P-62m Pd2Si(10-10) on P63/mmc InGaO3(0001), fit 2 by ML-r2SCAN+rVV10 with HSE06 band edges (remark: this method failed a lab check) => n-type Schottky barrier -0.1 eV